| Compound | Symmetry | Method | Shear modulus [GPa] |
|---|---|---|---|
| Ge4 In3 S1 Zr4 | I-4m2 | ML-r²SCAN | 70 |
| CaYMgSbO6 | Pc | ML-r²SCAN | 84 |
| La2Sn2O7 | P21 | ML-r²SCAN | 65 |
| Ba1 Ge1 Mn4 Nb2 Si2 | P3m1 | ML-r²SCAN | 50 |
| In1 Pd6 Zn1 | Pm-3m | ML-r²SCAN | 35.9 |
| Sc1 Th3 Ti1 | Cmcm | ML-r²SCAN | 34.6 |
| Mg3La | P42/m | ML-GGA-PBEsol | 19.4 |
| Ca3Ta7O19 | Fdd2 | ML-r2SCAN+rVV10 | 81 |
| Ag7 Cu1 S4 Sb3 Se8 | P-43m | ML-r²SCAN | 10.2 |
| Au6 Mg1 Sc3 | P4mm | ML-r²SCAN | 42.8 |
| Al2 Mo6 S9 Se6 | P31m | ML-r2SCAN+rVV10 | 31.2 |
| Hf2 Nb16 Sc3 Zr3 | R3m | ML-r²SCAN | 21.3 |
| Co9 Fe1 Ga14 Y1 | Cmcm | ML-r²SCAN | 72 |
| ScCuMg2 | F-43m | ML-r²SCAN | 34.4 |
| Co1 Cu1 Rh1 Ta1 | Pmmm | ML-r²SCAN | 109 |
| MgZrSe2 | P63/mmc | ML-r2SCAN+rVV10 | 60 |
| Al3 Ba1 Ga4 | P4/mmm | ML-r²SCAN | 33.9 |
| F2 La2 Ni1 O3 | C2/c | ML-r2SCAN+U | 50 |
| Al3 Cu2 Ti1 | Cmmm | ML-r²SCAN | 76 |
| Hg3 In2 Nb2 O18 S4 | Pca2_1 | ML-r²SCAN | 15.8 |
| Al3 Cu2 Ni1 Sc2 Zr1 | Amm2 | ML-r²SCAN | 54 |
| As1 Cd3 P2 | Cmc2_1 | ML-r2SCAN+rVV10 | 19.1 |
| Hf3 Ta1 | Fm-3m | ML-r²SCAN | 45.0 |
| Ba1 La3 N1 | Pm-3m | ML-GGA-PBEsol | 21.5 |